Estimated by a model fitted to DFT

surrogate r²SCAN+rVV10 predicts that the Zr₅Te₄(110) [I4/m]/KO(110) [Cmce] interface (remark: this method failed a lab check: work of separation) has a work of separation W_sep of 0.75 J/m2.

surrogate r²SCAN+rVV10 predicts that the Cu(110) [Fm3̄m]/LaNi₂(100) [Fd3̄m] interface has a work of separation W_sep of 3.12 J/m2.

surrogate r²SCAN+rVV10 gives the interface between Os(0001) and SrO(110) (remark: this method failed a lab check: a work of adhesion's change between two substrates) a work of separation W_sep of 1.28 J/m2.

surrogate r²SCAN+rVV10 gives the Co(101̄0) [P6₃/mmc]/Ta₆S(001) [C2/c] interface a work of separation W_sep of 4.45 J/m2.

surrogate r²SCAN+rVV10 predicts that the Mo(110) [Im3̄m]/CuGaSe₂(103) [I4̄2d] interface (remark: this method failed a lab check: work of separation) has a work of separation W_sep of 2.64 J/m2.

surrogate r²SCAN+rVV10 predicts that the MnO(100) [Fm3̄m]/KLaTe₂(011̄2) [R3̄m] interface has a work of separation W_sep of 0.44 J/m2.

surrogate r²SCAN+rVV10 predicts that the RhSi(100) [P2₁3]/PrN(100) [Fm3̄m] interface (remark: this method failed a lab check: work of separation) has a work of separation W_sep of 1.74 J/m2.

surrogate r²SCAN+rVV10 predicts that the MgAu(110) [Pm3̄m]/Er(101̄1) [P6₃/mmc] interface has a work of separation W_sep of 2.34 J/m2.

surrogate r²SCAN+rVV10 predicts that the Mo₃B₂(110) [P4/mbm]/TmTl(110) [Pm3̄m] interface has a work of separation W_sep of 3.37 J/m2.

surrogate r²SCAN+rVV10 predicts that the SiS₂(010) [Ibam]/AlP(110) [F4̄3m] interface has a work of separation W_sep of 0.19 J/m2.

surrogate r²SCAN+rVV10 gives the Mn₂Au(001) [I4/mmm]/YOF(0001) [R3̄m] interface (remark: this method failed a lab check: work of separation) a work of separation W_sep of 0.66 J/m2.

surrogate r²SCAN+rVV10 gives R-3m B(11-20) on P63mc BeO(10-10) a work of separation W_sep of 1.4 J/m2.

surrogate r²SCAN+rVV10 gives the NbGa₃(001) [I4/mmm]/MnAs(101̄0) [P6₃/mmc] interface a work of separation W_sep of 2 J/m2.

surrogate r²SCAN+rVV10 predicts that the RbErO₂(101̄4) [R3̄m]/RbBr(110) [Fm3̄m] interface has a work of separation W_sep of 0.34 J/m2.

surrogate r²SCAN+rVV10 gives the W(110) [Im3̄m]/RuTe₂(100) [Pa3̄] interface (remark: this method failed a lab check: work of separation) a work of separation W_sep of 2.45 J/m2.

surrogate r²SCAN+rVV10 gives Pn-3m SiC2N4(110) on P4/nmm BaHBr(001) a work of separation W_sep of 0.26 J/m2.